Neural-network predictions for real and hypothetical materials (not simulated directly)

compound; symmetry; theory; remark; estimated blueshift of the absorption onset from the bandgap [eV]
FrY5S8; C2/m; ML-r2SCAN shifted to the HSE06 gap; -; 0.362
monoclinic In6IrCl11; No. 12; ML-r2SCAN+rVV10 shifted to the HSE06 gap; -; 0.117
monoclinic Rb6CaIn2At9; No. 4; ML-r2SCAN+rVV10 shifted to the HSE06 gap; -; 0.114
rhombohedral Na3PtRh3O8; No. 166; ML-r2SCAN shifted to the HSE06 gap; -; 0.180
trigonal Cs3Li2PdCl9; No. 164; ML-r2SCAN+rVV10 shifted to the HSE06 gap; -; 0.198
triclinic CdH10C8S12; No. 2; ML-r2SCAN+rVV10 shifted to the HSE06 gap; -; 0.090
Li2MnGe2AsO8; Pma2; ML-r2SCAN+U+rVV10 shifted to the HSE06 gap; -; 0.291
hexagonal BaSrCo2O6; No. 187; ML-r2SCAN+U shifted to the HSE06 gap; -; 0.199
orthorhombic Zr2AtI5; No. 38; ML-r2SCAN+rVV10 shifted to the HSE06 gap; -; 0.137
HgF; I4/mmm; ML-r2SCAN+rVV10 shifted to the HSE06 gap; -; 1.002
rhombohedral Ba2CaV2O8; No. 166; ML-r2SCAN shifted to the HSE06 gap; -; 0.144
Na2Hf(PO4)2; P21/m; ML-r2SCAN shifted to the HSE06 gap; -; 0.159
triclinic Ba5Ca3Mn3Ti5O24; No. 1; ML-r2SCAN+U shifted to the HSE06 gap; -; 0.294
triclinic Ba2TiSbTe12; No. 2; ML-r2SCAN+rVV10 shifted to the HSE06 gap; -; 0.167
triclinic C8H20SiNO; No. 2; ML-r2SCAN+rVV10 shifted to the HSE06 gap; -; 0.182
Na4NdPbBr9; Pn-3; ML-r2SCAN+rVV10 shifted to the HSE06 gap; 4f levels left out; 0.085
Rb3Sc3HfS8; R-3m; ML-r2SCAN+rVV10 shifted to the HSE06 gap; -; 0.415
monoclinic La6In3Co2H3Se17; No. 14; ML-r2SCAN shifted to the HSE06 gap; -; 0.152
orthorhombic Ga4Ta2O9; No. 57; ML-r2SCAN+U shifted to the HSE06 gap; -; 0.186
monoclinic In2SiLa2F8; No. 14; ML-r2SCAN shifted to the HSE06 gap; -; 0.221
TlCoB4O6F3; P21/c; ML-r2SCAN+U shifted to the HSE06 gap; -; 0.320
K3Mg29As3O34; R-3m; ML-r2SCAN shifted to the HSE06 gap; -; 0.446
tetragonal Cu2MgTiS4; No. 121; ML-r2SCAN shifted to the HSE06 gap; -; 0.195
orthorhombic Cs3ReO5; No. 19; ML-r2SCAN shifted to the HSE06 gap; -; 0.053
RbScH2As2O8; C2/c; ML-r2SCAN shifted to the HSE06 gap; -; 0.369
CaNiMnO(PO4)2; Pnma; ML-r2SCAN+U shifted to the HSE06 gap; -; 0.232
monoclinic CaGe3Se4; No. 6; ML-r2SCAN shifted to the HSE06 gap; -; 0.087
monoclinic InTl2UBr8; No. 3; ML-r2SCAN+rVV10 shifted to the HSE06 gap; -; 0.061
orthorhombic Ag2SnOS2; No. 36; ML-r2SCAN+rVV10 shifted to the HSE06 gap; -; 0.127
orthorhombic Li3BeS2; No. 72; ML-r2SCAN shifted to the HSE06 gap; -; 0.787
monoclinic BaWSO5F2; No. 14; ML-r2SCAN shifted to the HSE06 gap; -; 0.102
SrHfN2; P4/nmm; ML-r2SCAN shifted to the HSE06 gap; -; 0.041